These calculated values have been blurred a little, so none is exact

[approximate HSE06] 4H-SiC, F on C's site next to Mg on Si's site: charge-conserving binding energy for F_C(+3) + Mg_Si(-2) → F_C–Mg_Si(+1) = 4.13 eV